Q: What does ML-DFT-r2SCAN give for a GdB₆ contact on β-Ga₂O₃ (001)?
A: The γ_int is -1.36 J/m^2.

Task: estimate the ML-r2SCAN+rVV10 with HSE06 band edges result for Pnma Cr3C2(001) on Cmcm CaSO4(001) (remark: this method failed a lab check).
Answer: electron barrier height 3.24 eV

Task: estimate the ML-HSE06 with spin–orbit coupling result for the In₀.₂₅Al₀.₇₅As₀.₃₁₂₅P₀.₆₈₇₅/Al₀.₇₅Ga₀.₂₅P interface, pseudomorphic on GaAs₀.₅₆₂₅P₀.₄₃₇₅(001) (remark: this method failed a lab check).
Answer: CBO (second layer − the first layer) -0.15 eV

Task: estimate the ML-r2SCAN+rVV10 result for Na₂PdBr₄ [I-4].
Answer: enthalpy of formation -1.12 eV atom⁻¹

Task: estimate the ML-r2SCAN with HSE06 band edges result for a Cr₃Ga contact on Ga₂AsSb (001) (remark: this method failed a lab check).
Answer: electron barrier height 0.18 eV

Task: estimate the ML-r2SCAN+rVV10 result for amorphous Se₅₄S₃₇Ge₉ (remark: a learned potential made the glass).
Answer: formation energy 0.03 eV atom⁻¹

Task: estimate the ML-DFT-r2SCAN result for Sc₆PtSb₂ [P-62m].
Answer: modulus of rigidity (G) 44.3 GPa

Q: What does ML-r2SCAN+D4 give for the (001) surface plane of ScC₇ [C2/m]?
A: The vacuum work function is 3.71 eV.

Task: estimate the ML-r2SCAN with HSE06's shift result for amorphous HfO₂-ZrO₂-La₂O₃ (molar ratio 59.7:29.8:10.5) (remark: a learned potential made the glass; this method failed a lab check).
Answer: predicted optical band gap Eg from the Tauc plot 5.33 eV

Q: What does ML-DFT-r2SCAN give for BaPd₂F₁₁ [I4/mcm] (remark: without LO-TO splitting)?
A: The highest phonon wavenumber at q = 0 (without LO–TO splitting) is 650 cm^-1.

Task: estimate the ML-DFT-HSE06 result for YMoO4 [C2/c].
Answer: predicted Eg 1.50 eV

Q: What does ML-DFT-r2SCAN give for Cs₂In₂As₂O [C2/m]?
A: The electronic part of the relative permittivity at the r²SCAN level is 6.55.